Machine-learning estimates for real and hypothetical materials:

Formula	Symmetry	Theory	Direct absorption at 589 nm [per μm]
HfAg2CaO4	Pbcm	ML-r2SCAN shifted to the HSE06 gap	0.0